ML estimates:

[ML-r2SCAN with HSE06 band edges] Mg7SnTe8 in F-43m, tin on the tellurium site, growth conditions giving the lowest defect formation energy (remark: further charges may be stable): formation energy ΔE_f with the Fermi level at the center of the bandgap = 2.5 eV
[ML-r2SCAN with HSE06 band edges] Rb6BaLi2Te2S9 in P1, native lithium interstitial, growth conditions giving the lowest defect formation energy (remark: further charges may be stable): formation energy ΔE_f with the Fermi level at the center of the bandgap = 0.8 eV
[an ML model of the study of a defect (r2SCAN, against HSE06's band edges)] Ca5Sc2O8 in C2/m, chlorine interstitial (remark: further charges may be stable): defect formation energy for a midgap Fermi level, minimized over the allowed atomic chemical potentials = 4.3 eV
[ML-r2SCAN with HSE06 band edges] Na2ReN3 in Cmc21, Eu on Na's site, in the growth that favours it most (remark: further charges may be stable): formation energy ΔE_f with the Fermi level at the center of the bandgap = 0.2 eV
[ML-r2SCAN with HSE06 band edges] NaPbB5O9 in P21/c, thallium replacing lead, growth conditions giving the lowest defect formation energy (remark: further charges may be stable): formation energy ΔE_f with the Fermi level at the center of the bandgap = 0.2 eV
[an ML model of the study of a defect (r2SCAN, against HSE06's band edges)] Hf2ZrO6 in P-31m, B on Hf's site (remark: further charges may be stable): defect formation energy for a midgap Fermi level, minimized over the allowed atomic chemical potentials = 1.9 eV
[ML-r2SCAN+rVV10 with HSE06 band edges] Ag2CdGeTeSe3 in Cm, sodium replacing cadmium, growth conditions giving the lowest defect formation energy (remark: further charges may be stable): formation energy ΔE_f with the Fermi level at the center of the bandgap = 0.5 eV
[ML-r2SCAN with HSE06 band edges] Sr3(AsO4)2 in R-3m, silicon replacing arsenic, growth conditions giving the lowest defect formation energy (remark: further charges may be stable): formation energy ΔE_f with the Fermi level at the center of the bandgap = -0.1 eV